According to ML-r²SCAN+rVV10, Rb2PdBr3F [Amm2, No. 38] has a CBM effective mass of 0.94 mₑ.
At the ML-r²SCAN+rVV10 level, CsCaLaCl6 [P312, No. 149] shows a CBM effective mass of 38 mₑ.
According to ML-DFT-r2SCAN, Rb2Ba3Gd4OsO14 [R-3] has a CBM effective mass of 2.49 mₑ.
According to ML-r²SCAN, without spin-orbit coupling, over all directions, Ca23CdSb8(BO3)8 [P3] has a CBM effective mass of 0.48 mₑ.
According to ML-r²SCAN+rVV10, LiGeSbSe3 [P-1, No. 2] has a CBM effective mass of 0.30 mₑ.
According to ML-DFT-r2SCAN, Li4In3GaP8O28 [P-1, No. 2] has a CBM effective mass of 0.60 mₑ.
According to ML-DFT-r2SCAN, Hg2TiS4 [C2, No. 5] has a CBM effective mass of 1.26 mₑ.
At the ML-r²SCAN+rVV10 level, Ra2OClF [C2/m, No. 12] shows a CBM effective mass of 0.42 mₑ.